TiPdAs (space group Pnma) was studied in ML-DFT (r2SCAN), where its bulk modulus B$_0$ equals 157 GPa. Within ML-DFT (r2SCAN), LiAs3O8 (space group Ibam) is found to have a high-frequency relative permittivity of 3.9. Sc6AlSn2C3 (space group P63/mmc) was studied in ML-DFT-PBEsol, where its room-temperature resistivity equals 19 μΩ cm. The neutral Ge vacancy in EuNi$_2$Ge$_2$ (space group I4/mmm) (Ge-rich) was studied in ML-DFT (r2SCAN), where its defect formation energy equals 2.4 eV. Within ML-r²SCAN+rVV10 with HSE06 band edges, a Nb$_5$Se$_4$ (100)/Sr$_2$NI (0001) stack (remark: this method failed a lab check) is found to have a barrier height Φ$_{Bn}$ of 0.7 eV. the IrO$_2$ (110)–ML SnS interface was studied in ML-r²SCAN+rVV10, where its W$_{ad}$ (unrelaxed) equals 2.6 J m⁻². ordered Ba$_{0.2}$Sr$_{0.4}$Ca$_{0.4}$F$_2$ (space group R$\bar{3}$m) was studied in ML-DFT (r2SCAN) (remark: without LO-TO splitting), where its highest Γ-point phonon frequency equals 397 cm^-1. Within ML-r²SCAN+rVV10, Ga$_2$O$_3$/In$_2$O$_3$-doped ZnO glass (10 mol% Ga$_2$O$_3$ and 7.6 mol% In$_2$O$_3$) (remark: a learned potential made the glass) is found to have a material density of 5.7 g/cm^3.